Learned estimates of DFT results

We ran ML-r2SCAN+rVV10 on amorphous Ta48Hf42La10 oxide (remark: a learned potential made the glass) and found that its formation energy per atom is -3.40 eV/atom. When a film of cubic AlP(100) on rhombohedral Sb2Te3(0001) is calculated with ML-r2SCAN+rVV10 (remark: this method failed a lab check), the work of separation is 0.51 J/m2. When a (110)-oriented Sr3ZrCr3SbO14 surface in P42nm, #102 is calculated with ML-r2SCAN+U, the ionization potential (IP) is 5.40 eV. We ran ML-r²SCAN on GeSi31O64 in C2, #5 and found that its estimated band-gap energy is 5.87 eV. We ran ML-r²SCAN on Hg2Cd2TeS3 in Cmm2, #35 and found that its high-frequency dielectric constant is 8.2. We ran ML-r2SCAN+rVV10 with HSE06 band edges on In on Nb's site in NbOF3 in Cmcm (remark: further charges may be stable) and found that its (−/0) defect level above the top of the valence band is 1.55 eV. We ran ML-r²SCAN on the neutral Hf vacancy in HfZr5N6 in P63/mcm, #193 (Hf-rich regime) and found that its formation energy is 3.23 eV. We ran ML-r²SCAN on SrY4In2O11 in I-4, #82 (for T = 300 K) and found that its isotopically pure lattice thermal conductivity is 2.95 W/(m K).